Surrogate-model predictions

Compound  Functional  Remark  Work of separation [J/m^2]
Fm-3m TaN(100)/I4/mmm TaNi<sub>2</sub>(001) interface  estimated r²SCAN+rVV10  -  3.72
Tl(0001) on PdSi(111) (MnP structure)  estimated r²SCAN+rVV10  this method has passed no lab check, and failed one on pairs that react  1.38
P-62m Pd<sub>2</sub>Ge(11-21)/R-3 La<sub>4</sub>Ti<sub>3</sub>O<sub>12</sub>(01-12) interface  estimated r²SCAN+rVV10  this method failed a lab check: work of separation  1.12
Pm-3m BaSnO3(110) on P21/m HfSe3(10-1)  estimated r²SCAN+rVV10  -  0.89